Pm$\bar{3}$m VTc (110) on an Ia$\bar{3}$ Y$_2$O$_3$ (110) substrate was studied in ML-r2SCAN+rVV10 with HSE06 band edges (remark: this method failed a lab check), where its φ$_{Bn}$ equals 1.49 eV.

Fm$\bar{3}$m CoSi$_2$ (111) on a P6$_3$/mmc GaSe (0001) substrate was studied in ML-r2SCAN+rVV10 with HSE06 band edges (remark: this method failed a lab check), where its φ$_{Bn}$ equals 1.30 eV.

Within ML-r2SCAN+rVV10 with HSE06 band edges, I4/m Nb$_{21}$S$_8$ (110) on an I4/mmm BaO$_2$ (001) substrate (remark: this method failed a lab check) is found to have a φ$_{Bn}$ of 2.14 eV.

Within ML-r2SCAN+rVV10 with HSE06 band edges, Pm-3m SrMg(110) on R-3m KSmS2(10-11) (remark: this method failed a lab check; 4f levels left out) is found to have a φ$_{Bn}$ of 0.14 eV.

Within ML-r2SCAN+rVV10 with HSE06 band edges, P63/mmc C(0001) on R-3m NaErS2(10-14) (remark: this method failed a lab check; 4f levels left out) is found to have a φ$_{Bn}$ of 2.01 eV.

P6$_3$/mmc Ti$_2$AlN (0001) on a P2$_1$/m HfSe$_3$ (001) substrate was studied in ML-r2SCAN+rVV10 with HSE06 band edges (remark: this method failed a lab check), where its φ$_{Bn}$ equals -0.11 eV.

Within ML-r2SCAN+rVV10 with HSE06 band edges, Fm-3m NbN(100) on P63/m Sr3GaN3(0001) (remark: this method failed a lab check) is found to have a φ$_{Bn}$ of -0.51 eV.

P4$_2$/mnm IrO$_2$ (100) on a Pnma Sb$_2$S$_3$ (100) substrate, lattice match 2 was studied in ML-r2SCAN+rVV10 with HSE06 band edges (remark: this method failed a lab check), where its φ$_{Bn}$ equals 1.04 eV.

Within ML-r2SCAN+rVV10 with HSE06 band edges, Fm$\bar{3}$m TiN (100) on a Cmcm KCuO$_2$ (010) substrate (remark: this method failed a lab check) is found to have a φ$_{Bn}$ of 0.87 eV.

Within ML-r2SCAN+rVV10 with HSE06 band edges, P63/mmc MnAs(10-10) on Fm-3m SrS(100) (remark: this method failed a lab check) is found to have a φ$_{Bn}$ of 2.21 eV.

Within ML-r2SCAN+rVV10 with HSE06 band edges, C2/m TaSb$_2$ (001) on a P3$_1$21 Te (10$\bar{1}$0) substrate (remark: this method failed a lab check) is found to have a φ$_{Bn}$ of 0.35 eV.

P63/mmc Ti3Al(0001) on Fm-3m SrS(100) was studied in ML-r2SCAN+rVV10 with HSE06 band edges (remark: this method failed a lab check), where its φ$_{Bn}$ equals 0.20 eV.

Fm$\bar{3}$m Rh (100) on a Fm$\bar{3}$m GeTe (100) substrate was studied in ML-r2SCAN+rVV10 with HSE06 band edges (remark: this method failed a lab check), where its φ$_{Bn}$ equals 0.37 eV.

Within ML-r2SCAN+rVV10 with HSE06 band edges, I4/mmm Pt2Si(112) on Fm-3m PbS(100) (remark: this method failed a lab check) is found to have a φ$_{Bn}$ of 0.04 eV.

Within ML-r2SCAN+rVV10 with HSE06 band edges, C2/m NbAs$_2$ (20$\bar{1}$) on a P$\bar{4}$3n Ag$_3$PO$_4$ (100) substrate (remark: this method failed a lab check) is found to have a φ$_{Bn}$ of 0.30 eV.

Fddd TiSi2(010) on P63/mmc BaAgSb(10-10) was studied in ML-r2SCAN+rVV10 with HSE06 band edges (remark: this method failed a lab check), where its φ$_{Bn}$ equals 0.51 eV.